Estimated by a model fitted to DFT

lithium telluride (110) covered by silver subfluoride (10-10) was studied in ML-estimated r2SCAN+rVV10 (remark: this method failed a lab check: work of separation), where its work of separation (WoS) equals 1.18 J/m².
gallium phosphide (111)A covered by hexagonal cobalt(0001) was studied in ML-estimated r2SCAN+rVV10 (remark: this method failed a lab check: work of separation), where its work of separation (WoS) equals 2.7 J/m².
Within ML-estimated r2SCAN+rVV10, praseodymium oxytelluride (101) covered by PtSn(10-11) (remark: this method failed a lab check: work of separation) is found to have a work of separation (WoS) of 1.57 J/m².
CoPt(100) covered by tin(100) was studied in ML-estimated r2SCAN+rVV10, where its work of separation (WoS) equals 3.36 J/m².
tin selenide (100) (Pnma) covered by SrPd5(10-10) was studied in ML-estimated r2SCAN+rVV10 (remark: this method failed a lab check: work of separation), where its work of separation (WoS) equals 1.9 J/m².
Within ML-estimated r2SCAN+rVV10, P63/mcm Zr5Al3C(10-11) on Pnnm InS(010) (remark: this method failed a lab check: work of separation) is found to have a work of separation (WoS) of 2.65 J/m².
aluminum arsenide (111)A covered by platinum ditelluride (0001) was studied in ML-estimated r2SCAN+rVV10 (remark: this method failed a lab check: work of separation), where its work of separation (WoS) equals 0.69 J/m².
Within ML-estimated r2SCAN+rVV10, silver(110) covered by yttrium sesquicarbide (110) is found to have a work of separation (WoS) of 1.97 J/m².
Fm-3m HoS(100) on Im-3m Ta(100) was studied in ML-estimated r2SCAN+rVV10, where its work of separation (WoS) equals 2.22 J/m².
diyttrium carbide (0001) covered by Pt3Si(11-1) was studied in ML-estimated r2SCAN+rVV10, where its work of separation (WoS) equals 3.84 J/m².
Within ML-estimated r2SCAN+rVV10, magnesium fluoride (110) covered by yttrium chromite (001) is found to have a work of separation (WoS) of 0.83 J/m².
Y(0001) on Sr-ended SrHfO3(010) (orthorhombic perovskite structure) was studied in ML-estimated r2SCAN+rVV10 (remark: this method failed a lab check: a work of adhesion's change between two substrates), where its interfacial cleavage energy equals 1.54 J/m².